Estimates from a network trained on simulations for real and hypothetical materials (not first-principles results)

Q: What does ML-DFT (r2SCAN) give for the (121) surface of Ba-Au compound BaAu₂ (space group Imma, #74)?
A: The work function φ is 2.78 eV.

Q: What does ML-r2SCAN with HSE06 band edges give for the point defect N_O in strontium scandium lutetium oxide Sr₂ScLuO₅ (space group Ima2, #46) (at the chemical potential limit most favorable to the defect) (remark: further charges may be stable)?
A: The ΔH_f (E_F = E_VBM + E_g/2) is 1.21 eV.

Task: estimate the ML-hybrid DFT (HSE06) result for GaHSe (space group Cm, #8).
Answer: predicted band gap E_g 2.99 eV

Task: estimate the ML-r2SCAN, quasi-harmonic to first order result for the Hf-Nb compound Hf₅Nb₃ (space group P3m1, #156).
Answer: r²SCAN orientation-averaged coefficient of linear thermal expansion at 300 K 7.0 ppm/°C

Task: estimate the ML-r2SCAN+U result for Sc₄V₄Ag₃P₆O₃₆ (space group P4/mmm, #123).
Answer: plasma energy 0.67 eV

Q: What does ML-DFT (r2SCAN) give for the Ag–La antisite pair in lanthanum silver oxide La₂Ag₂O₅ (space group C2/m, #12) (charge: 0)?
A: The total energy change on exchanging the positions of two nearby atoms is 1.05 eV.

Task: estimate the ML-DFT (r2SCAN) result for AgIn on amorphous SiO2 (remark: a learned potential made the glass; this method failed a lab check).
Answer: Φ_m,eff 4.00 eV

Q: What does ML-DFT (r2SCAN) give for GdSnPdO4 (space group I-4)?
A: The rigidity modulus is 37.8 GPa.

Task: estimate the ML-r2SCAN+rVV10 result for an antimony(0001)/ruthenium dioxide (100) stack (remark: this method failed a lab check).
Answer: work of interfacial separation per unit area 0.81 J/m2

Task: estimate the ML-r2SCAN with HSE06 band edges result for PtSn₂ on top of aluminum nitride (000-1) (remark: this method failed a lab check).
Answer: Schottky barrier height for electrons 3.11 eV

Q: What does ML-r2SCAN+rVV10 give for a lead(111)/lithium fluoride (001) stack (remark: this method failed a lab check)?
A: The work of interfacial separation per unit area is 0.25 J/m2.

Q: What does ML-hybrid DFT (HSE06) give for Nd₆N₃S₄I (space group Pnma, #62) (remark: 4f levels left out)?
A: The predicted band gap E_g is 2.13 eV.

Q: What does an ML model of the study of a defect (r2SCAN, against HSE06's band edges) give for the point defect Hᵢ in Ag₃Ge₅P₆ (space group I-43m, #217) (remark: further charges may be stable)?
A: The E_f(defect) at E_F = (E_V + E_C)/2 for the most favorable chemical potentials is 1.47 eV.

Q: What does ML-r2SCAN+rVV10 give for the rhodium thallium lead selenide Rh₃TlPbSe₂ (space group R-3m, #166)?
A: The rigidity modulus is 47.8 GPa.

Task: estimate the ML-DFT (r2SCAN) result for Co₉₁Zr₉ metallic glass (remark: a learned potential made the glass).
Answer: formation energy per atom (E_form) 0.03 eV/atom

Task: estimate the ML-r2SCAN+rVV10 result for amorphous 85.3SiO₂-5.3Y₂O₃-9.5ZrO₂ (mol%) (remark: a learned potential made the glass).
Answer: formation energy per atom (E_form) -3.10 eV/atom